At the ML-r2SCAN+rVV10 level, tetragonal In7Te27Pt16Rh (space group P-4m2) shows a worst-axis ρ0λ of 84 ×10⁻¹⁶ Ω m².
According to ML-r2SCAN+U, cubic Mg6SnO8 (space group Fm-3m) has a lateral contraction ratio ν of 0.21.
At the ML-r2SCAN level, orthorhombic Y3PdCu2 (space group Cmmm) shows an imaginary dielectric function ε2 (interband only) at 5 eV of 9.
According to ML-r2SCAN shifted to the HSE06 gap, monoclinic C3H7N9O (space group P21/c) has a double refraction for 589 nm light of 0.4.
According to ML-r2SCAN, B20 MnGe has a vibrational free energy at 600 K of -153 meV/atom.
At the ML-r2SCAN+U level, tetragonal Ni2MoO4 (space group P4122) shows an effective mass of conduction electrons within the a–b plane of 6 m0.
At the ML-r2SCAN+rVV10 level, orthorhombic Zn3SeS2 (space group Cmmm) shows an elastic constant C66 of 17 GPa.
At the ML-r2SCAN level, tetragonal Tb4Hf4TiRh19 (space group P4/mnc) shows a lateral contraction ratio ν of 0.31.
According to ML-r2SCAN and r2SCAN+rVV10, monoclinic KHgSbS3 (space group C2/c) has a highest polar longitudinal optical phonon frequency of 368 1/cm.
At the ML-r2SCAN level, orthorhombic La2GaAu6 (space group Imm2) shows a ρ_calc of 13 g/cm^3.
At the ML-vdW-DF-cx level, orthorhombic Pt5Si7 (space group Cmcm) shows a net magnetization of 0.00 μB/atom.
At the ML-r2SCAN level, rhombohedral YRh4Ge6 (space group R3m) shows an imaginary dielectric function ε2 (interband only) at 1.5 eV of 19.
According to ML-r2SCAN, tetragonal Mn6FeInP2 (space group P4/mmm) has an optical dielectric constant (imaginary part, 633 nm) of 20.
According to ML-r2SCAN + spin-orbit coupling, monoclinic La3AgSnS7 (space group P2) has a r2SCAN gap with SOC of 2.1 eV.
At the ML-r2SCAN level, cubic PtAsS (space group P213) shows a vibrational free energy at 200 K of 14 meV/atom.
According to ML-r2SCAN, Ca3Ni2P2Al3 (space group I4/mmm) has an abs. cross section per particle volume (small sphere in water, 400–700 nm) of 17 μm²/μm³.
At the ML-r2SCAN level, orthorhombic LaNiRhSi5 (space group Imm2) shows a reflectance trough wavelength of 563 nm.
At the ML-r2SCAN+U level, orthorhombic Ba3NiPu2O9 (space group Pmna) shows an average volume per atom of 15 Å3/atom.
At the ML-r2SCAN with HSE06 band edges level, P on Mg's site in MgP4 (space group P41212) (in the growth that favours it most) (remark: further charges may be stable) shows an E_form at the VBM (q = +2) of 0.4 eV.
At the ML-r2SCAN level, Cr2PN (space group R3m) shows a d ln M/d ln V of 1.5.
According to ML-r2SCAN+U shifted to the HSE06 gap, monoclinic CuSnWO6 (space group C2/c) has a photon energy at which the direct absorption coefficient reaches 10 μm⁻¹ of 3.7 eV.
According to ML-r2SCAN, Se4VNi4Ga4 (space group I4/m) has an imaginary dielectric function ε2 (interband only) at 1.25 eV of 17.
According to ML-r2SCAN+rVV10, Ti2Te3 (space group C2/m) has a CIE 1976 lightness of 67.
At the ML-r2SCAN level, tetragonal MnNb2NiAs2Ru3 (space group P4/nmm) shows an estimated Eg (with SOC) of 0.0 eV.